Output of a DFT surrogate for possibly hypothetical materials (not first-principles results)

Task: estimate the ML-r2SCAN result for amorphous Sb72Al28 oxynitride with 11% N (remark: a learned potential made the glass).
Answer: formation energy -1.90 eV/atom

Task: estimate the ML-r2SCAN+D3 result for amorphous Ga11Ge33Te56 (remark: a learned potential made the glass).
Answer: formation energy -0.03 eV/atom

Task: estimate the ML-r2SCAN result for amorphous Si0.86Zr0.09Al0.05O1.975 (remark: a learned potential made the glass).
Answer: formation energy -2.97 eV/atom

Q: What does ML-r2SCAN+D3 give for amorphous S46Sb28Se26 (remark: a learned potential made the glass)?
A: The formation energy is -0.08 eV/atom.

Q: What does ML-r2SCAN+D3 give for amorphous Ge44Te56 (remark: a learned potential made the glass)?
A: The formation energy is 0.04 eV/atom.

Q: What does ML-r2SCAN+D3 give for amorphous As17Si12Te71 (remark: a learned potential made the glass)?
A: The formation energy is 0.08 eV/atom.

Task: estimate the ML-r2SCAN result for amorphous As58Ta42 oxide (remark: a learned potential made the glass).
Answer: formation energy -2.33 eV/atom

Q: What does ML-r2SCAN+D3 give for amorphous As20Ga14Se66 (remark: a learned potential made the glass)?
A: The formation energy is -0.19 eV/atom.

Q: What does ML-r2SCAN+D3 give for amorphous P38Se50Te12 (remark: a learned potential made the glass)?
A: The formation energy is -0.03 eV/atom.

Task: estimate the ML-r2SCAN+D3 result for amorphous Se74Si15Te11 (remark: a learned potential made the glass).
Answer: formation energy -0.12 eV/atom

Q: What does ML-r2SCAN give for amorphous Si0.79Ta0.21OxNy (N/(N+O) = 0.09) (remark: a learned potential made the glass)?
A: The formation energy is -2.70 eV/atom.

Task: estimate the ML-r2SCAN+D3 result for amorphous As22Se78 (remark: a learned potential made the glass).
Answer: formation energy 0.04 eV/atom

Task: estimate the ML-r2SCAN result for amorphous Si0.45Ta0.33Ti0.22O2.165 (remark: a learned potential made the glass).
Answer: formation energy -2.93 eV/atom

Task: estimate the ML-r2SCAN result for amorphous Si0.47Mg0.45Y0.08O1.51 (remark: a learned potential made the glass).
Answer: formation energy -3.01 eV/atom

Task: estimate the ML-r2SCAN+D3 result for amorphous Al14Ga4Se82 (remark: a learned potential made the glass).
Answer: formation energy -0.23 eV/atom

Task: estimate the ML-r2SCAN result for amorphous Al51Si41Mg8 oxide (remark: a learned potential made the glass).
Answer: formation energy -3.01 eV/atom

Task: estimate the ML-r2SCAN result for amorphous Sr0.5Si0.41Ti0.09O1.5 (remark: a learned potential made the glass).
Answer: formation energy -3.20 eV/atom

Task: estimate the ML-r2SCAN result for amorphous Si48Al41Sr11 oxynitride with 15% N (remark: a learned potential made the glass).
Answer: formation energy -2.75 eV/atom

Q: What does ML-r2SCAN+D3 give for amorphous As45Si10Te45 (remark: a learned potential made the glass)?
A: The formation energy is 0.09 eV/atom.

Task: estimate the ML-r2SCAN+D3 result for amorphous Ga9Ge26Se40Te25 (remark: a learned potential made the glass).
Answer: formation energy -0.17 eV/atom

Q: What does ML-r2SCAN give for amorphous Li0.41Sr0.31Te0.28O1.075 (remark: a learned potential made the glass)?
A: The formation energy is -2.26 eV/atom.

Q: What does ML-r2SCAN give for amorphous Si0.55La0.45OxNy (N/(N+O) = 0.29) (remark: a learned potential made the glass)?
A: The formation energy is -2.74 eV/atom.

Q: What does ML-r2SCAN+D3 give for amorphous Ga8S49Si43 (remark: a learned potential made the glass)?
A: The formation energy is -0.40 eV/atom.

Q: What does ML-r2SCAN+D3 give for amorphous As11Ge10Sb20Te59 (remark: a learned potential made the glass)?
A: The formation energy is 0.04 eV/atom.